Surrogate-model predictions

zircon, ZrSiO4, As in interstitial configuration carrying total charge +1 / estimated r2SCAN / migration energy: 0.55 eV
ZnSe, F_Se + V_Se complex with charge +1, zinc-blende / ML-predicted r2SCAN / diffusion barrier: 2.27 eV
TiN [Fm-3m], O_Ti–V_Ti complex, rock-salt / ML-predicted r2SCAN / activation energy for migration: 4.01 eV
rock-salt MgO, C_Mg-V_Mg pair in charge state 0 / surrogate HSE06 / migration energy: 3.2 eV
SiC [F-43m], Fe substituting Si and migrating via a Si vacancy in the 0 charge state, 3C / ML-r2SCAN / migration barrier: 4.9 eV
InP, +1 state of interstitial Mo, zinc-blende / ML-predicted r2SCAN / energy barrier for diffusion (excluding formation): 1.04 eV
WSe2 [P63/mmc], Br_i [+3], bulk 2H / ML-r2SCAN / migration enthalpy: 1.24 eV
Si2N2O, Ge interstitial, q = +1, orthorhombic / ML-r2SCAN / rate-limiting migration barrier: 0.69 eV
SnO, interstitially diffusing As carrying total charge -1, tetragonal / ML-HSE06 / kinetic barrier to long-range diffusion: 0.93 eV
CaF2 [Fm-3m], migration of interstitial Si, fluorite-type, charge +4 / estimated HSE06 / hopping barrier for long-range diffusion: 2.38 eV
zinc-blende BAs, Mn_i in the +1 charge state / surrogate r2SCAN / migration barrier: 1.71 eV
Cu2O, mobile interstitial Ru in charge state 0, cuprite / surrogate r2SCAN / migration barrier: 0.73 eV
YOF [R-3m], interstitial S atoms carrying total charge 0, rhombohedral / surrogate r2SCAN / rate-limiting migration barrier: 1.09 eV
GeO2 [P3121], vacancy-assisted N on O sites (with V_O) in the +3 charge state, α-quartz / surrogate r2SCAN / energy barrier for diffusion (excluding formation): 2.59 eV
YF3, interstitial Ta atoms carrying total charge +2, orthorhombic / ML-predicted HSE06 / migration barrier: 1.73 eV
ZnTe [F-43m], Br migration by the interstitial mechanism, zinc-blende, charge -1 / ML-predicted r2SCAN / migration barrier: 1.09 eV